Estimates for ideal, clean interfaces

compound & theory & remark & work of separation [J m⁻²] \\
\hline
W5Si3(100) deposited on KO(110) & ML-estimated r2SCAN+rVV10 & this method failed a lab check: work of separation & 2.59 \\
Na(110) deposited on Sn-terminated SrSnO3(010) (orthorhombic perovskite structure) & ML-estimated r2SCAN+rVV10 & this method failed a lab check: a work of adhesion's change between two substrates & 1.83 \\
Fd-3m NdPt2(110) on P43212 Cu2S(100) & ML-estimated r2SCAN+rVV10 & this method failed a lab check: work of separation & 1.96 \\
Immm V3B4(001) on P21/m TaS3(10-1) & ML-estimated r2SCAN+rVV10 & - & 2.17 \\